# Machine-learning estimates for materials that may not exist (not first-principles results)

| Formula | Symmetry | Functional | v_l [km s⁻¹] |
|---|---|---|---|
| SrPdZn3 | Cmcm, no. 63 | ML-r²SCAN | 3.69 |
| PbCr(PO4)2 | C2/m, no. 12 | ML-r2SCAN+U | 5.46 |
| Hg3ZnTe4 | Cmce, no. 64 | ML-r2SCAN+rVV10 | 2.87 |
| Zr2Ga | P63/mmc, no. 194 | ML-r²SCAN | 5.18 |